At the ML-r²SCAN level, monoclinic CaY$_2$Cu$_4$Zn$_2$ [C2/m] shows a plasma frequency of 4.03 eV.
According to ML-r2SCAN with HSE06 band edges, Li on top of 4H-SiC (000-1) (remark: this method failed a lab check) has a barrier height Φ$_{Bn}$ of 2.36 eV.
At the ML-r2SCAN+rVV10 level, Cs3SmAs2S8 [P21/c, no. 14] shows an effective mass (holes) of 2.13 m_0.
At the ML-r²SCAN level, tetragonal SrZnAg$_4$Ge$_2$S$_8$ [I-42m] shows an effective mass (holes) of 0.72 m_0.
At the ML-r²SCAN level, hexagonal ZnSb (zinc monoantimonide) [P6$_3$/mmc] shows a plasma frequency of 6.80 eV.
According to ML-HSE06+SOC, the In$_{0.125}$Al$_{0.4375}$Ga$_{0.4375}$Sb/InAs$_{0.125}$P$_{0.3125}$Sb$_{0.5625}$ interface grown on CdSe$_{0.5}$Te$_{0.5}$(110) (remark: this method failed a lab check) has a valence band offset E$_v$(In$_{0.125}$Al$_{0.4375}$Ga$_{0.4375}$Sb) − E$_v$(InAs$_{0.125}$P$_{0.3125}$Sb$_{0.5625}$) of 0.13 eV.
According to ML-r²SCAN, the (311) surface of MgGdAl4 [F-43m] has a γ$_{surf}$ of 1.16 J/m².
At the ML-r2SCAN with HSE06 band edges level, $\mathrm{Pd_{Sr}}$ in monoclinic double perovskite Sr$_2$InNbO$_6$ (remark: further charges may be stable) shows a (+1/0) thermodynamic transition level above the valence band edge of 1.70 eV.
At the ML-r²SCAN level, ZrGe$_2$ on top of diamond (001) shows an interface energy of 3.31 J/m².
According to ML-r2SCAN+rVV10 with HSE06 band edges, an orthorhombic WP$_2$ (111) contact to hexagonal Sc$_2$O$_2$S (0001) (remark: this method failed a lab check) has a barrier height Φ$_{Bn}$ of 1.16 eV.
According to ML-TASK, cubic PrY$_3$Si$_6$NiAs$_6$ [P-43m] (remark: 4f levels left out) has a predicted energy band gap of 0.05 eV.
According to ML-HSE, the (101) surface plane of monoclinic KFe$_5$Si$_2$O$_{12}$ [C2] (from the bulk band edges) has an ionization potential (IP) of 7.32 eV.
According to ML-r2SCAN+rVV10, NiAl(110) on BeAl2O4(100) (olivine structure) (remark: this method failed a lab check) has an interface separation energy of 1.55 J/m².
According to ML-r2SCAN+rVV10 with HSE06 band edges, $\mathrm{Li_{Zn}}$ in tetragonal ordered Mg$_{0.25}$Hg$_{0.25}$Zn$_{0.5}$S [I-42m] (in the growth that favours it most) (remark: further charges may be stable) has a formation energy (E$_F$ = E$_g$/2) of 0.17 eV.
At the ML-r2SCAN+U+rVV10 level, LiTeBrF4 [C2] shows an elastic shear modulus of 10.2 GPa.
According to ML-r²SCAN, Mo2C on BAs(110) has an interface energy of 1.81 J/m².
According to ML-r²SCAN, the TiV/amorphous SiO$_2$ interface (remark: a learned potential made the glass; this method failed a lab check) has a WF_eff of 3.77 eV.
According to ML-HSE06 with spin-orbit coupling where it matters, averaged at 300 K, Sr9MgZn4Sn3S17 [C2/c] (carriers: both) has an avg. m$_h$* at the HSE06 level of 1.28 m_0.
At the ML-r²SCAN level, orthorhombic KNaReH$_9$ [Pnma] shows a total (electronic + ionic) dielectric constant of 6.9.
According to ML-r²SCAN, orthorhombic Ga$_5$P$_3$Se$_2$Te [Pmm2] has an elastic shear modulus of 36.8 GPa.
At the ML-r²SCAN level, TbNi2Ir3 [P6/mmm, no. 191] shows an E$_{form}$ of -0.45 eV atom⁻¹.
According to ML-r²SCAN, amorphous Sb65Ta26Al9 oxynitride with 17% N (remark: a learned potential made the glass) has a predicted band gap E$_g$ including band-tail states of 2.50 eV.
According to ML-r²SCAN, orthorhombic Ba$_3$Ga$_5$ [Cmcm] has an E$_{form}$ of -0.50 eV atom⁻¹.
According to ML-r²SCAN, the (011) surface of K2AgAlP2 [Ibam] (from the bulk band edges) has an ionization potential (IP) of 3.57 eV.
At the ML model of the study of adsorption in HSE06 (starting from r2SCAN's structures) level, the (10-11) surface plane of trigonal Y$_9$Zr$_{24}$N$_{20}$O$_{13}$ [P-31m] shows an E$_{ad}$ of N using HSE06 of -1.80 eV.
According to ML-r²SCAN, amorphous Al44Sc30Si26 oxide (remark: a learned potential made the glass) has a predicted band gap E$_g$ including band-tail states of 4.26 eV.
At the ML-r²SCAN level, cubic Mn$_2$Fe$_2$SiNi$_2$Sb [F-43m] shows an average linear thermal expansivity at T = 300 K of 12.8 ppm/°C.
At the ML-DD-RSH-CAM level, $\mathrm{Al_{Zn}}$ in orthorhombic ordered Hg$_{0.2}$Zn$_{0.8}$Se$_{0.8}$S$_{0.2}$ [Imm2] (remark: further charges may be stable) shows a (+1/0) thermodynamic transition level above the valence band edge of 2.37 eV.
According to ML-r2SCAN+rVV10, a Cu (110) contact to PtS$_2$ monolayer has an unrelaxed work of separation W$_{sep}$ of 1.43 J/m².
According to ML-r2SCAN+rVV10, rhombohedral InAs$_2$Rh [R3m] has an elastic shear modulus of 27.3 GPa.
According to ML-r2SCAN with HSE06 band edges, Er on α-Ga2O3(0001) (remark: this method failed a lab check; 4f levels left out) has a barrier height Φ$_{Bn}$ of -0.01 eV.
At the ML-HSE06 on a learned potential's paths level, Cd migration by the interstitial mechanism in CdP2 [C2/c] (charge: 2, path: the easiest) shows a migration barrier E$_m$ of 0.34 eV.